Machine-learning estimates, not calculations

Compound, Functional, Remark, Work of separation [J/m²]
cubic CoSi2(110)/antifluorite Rh2P(111) interface, ML-predicted r2SCAN+rVV10, -, 3.1
cubic Nb3Ge(111)/wurtz-stannite Cu2HgSiS4(010) interface, ML-predicted r2SCAN+rVV10, this method failed a lab check: work of separation, 2.6
P6/mmm NbAu2(10-10) on Pnma LaRhO3(110), ML-predicted r2SCAN+rVV10, this method failed a lab check: work of separation, 4.8
hexagonal ScB2(10-11)/cubic Ni3Ge(111) interface, ML-predicted r2SCAN+rVV10, -, 3.7
zinc-blende AlSb(110)/cubic C(111) interface, ML-predicted r2SCAN+rVV10, -, 3.3
cubic SrHg(111)/fcc Pt(100) interface, ML-predicted r2SCAN+rVV10, -, 3.1
P-3m1 Ag2F(01-11) on R-3m Ti5Al2C3(0001), ML-predicted r2SCAN+rVV10, -, 4.1
orthorhombic Sr2PdO3(001)/trigonal SnSe2(0001) interface, ML-predicted r2SCAN+rVV10, -, 0.5
Im-3m Ta(110) on I4/mmm Ba2SnO4(001), ML-predicted r2SCAN+rVV10, this method failed a lab check: work of separation, 1.2
cubic InSb(111)A/α-B6O(0001) interface, ML-predicted r2SCAN+rVV10, -, 1.9
R-3m B6P(01-12) on Pnma CaH2(001), ML-predicted r2SCAN+rVV10, -, 2.3
Fd-3m Si(110) on Cmcm AgCuS(010), ML-predicted r2SCAN+rVV10, -, 1.9
Cr(110)/KBr(110) (rock salt structure), ML-predicted r2SCAN+rVV10, this method failed a lab check: a work of adhesion's change between two substrates, 0.5
orthorhombic ZrTe5(010)/cubic PtSn2(111) interface, ML-predicted r2SCAN+rVV10, -, 0.4
Fm-3m Cs2PtCl6(100) on C2/c BiVO4(010), ML-predicted r2SCAN+rVV10, -, 0.2
Heusler Co2MnGe(110)/rhombohedral IrF3(10-14) interface, ML-predicted r2SCAN+rVV10, this method failed a lab check: work of separation, 2.9
P6/mmm YCo5(11-21) on Pn-3m Ag2O(110), ML-predicted r2SCAN+rVV10, this method failed a lab check: work of separation, 3.5
monoclinic TaSb2(10-1)/cubic CaO(100) interface, ML-predicted r2SCAN+rVV10, this method failed a lab check: work of separation, 0.5
β-Mo2N(001)/hexagonal Ru(0001) interface, ML-predicted r2SCAN+rVV10, -, 4.2
Ru(0001)/CoSi2(111) (fluorite structure), ML-predicted r2SCAN+rVV10, "this method has passed no lab check, and failed one on pairs that react", 4.6
Pm-3m SrHg(100) on Pm-3m ThTe(111), ML-predicted r2SCAN+rVV10, -, 1.7
Pm-3m CuAu3(100) on Im-3m Fe(110), ML-predicted r2SCAN+rVV10, -, 3.7
bcc Li(111)/orthorhombic Ca3VN3(010) interface, ML-predicted r2SCAN+rVV10, this method failed a lab check: work of separation, 1.1
Pmmn Cu3Al(021) on P-3m1 SrZn2P2(0001), ML-predicted r2SCAN+rVV10, this method failed a lab check: work of separation, 1.5